amorphous Si₀.₇Al₀.₃O₁.₅₉N₀.₁₈/GaN gate stack by ML-r2SCAN with hybrid band edges (remark: a learned potential made the glass; this method failed a lab check) -> conduction-band offset ΔEc (insulator minus the semiconductor) 3.69 eV